Crystal  Functional  Remark  Result
In₀.₄₃₇₅Ga₀.₅₆₂₅As–In₀.₃₇₅Al₀.₅Ga₀.₁₂₅As heterointerface (substrate: In₀.₃₇₅Al₀.₆₂₅As(001))  ML-HSE06 + spin-orbit coupling  this method failed a lab check  valence band offset E_v(In₀.₄₃₇₅Ga₀.₅₆₂₅As) − E_v(In₀.₃₇₅Al₀.₅Ga₀.₁₂₅As) 0.28 eV
In₀.₅₆₂₅Al₀.₄₃₇₅As–GaAs₀.₁₂₅Sb₀.₈₇₅ heterointerface (substrate: InAs(110))  ML-HSE06 + spin-orbit coupling  this method failed a lab check  valence band offset E_v(In₀.₅₆₂₅Al₀.₄₃₇₅As) − E_v(GaAs₀.₁₂₅Sb₀.₈₇₅) -0.70 eV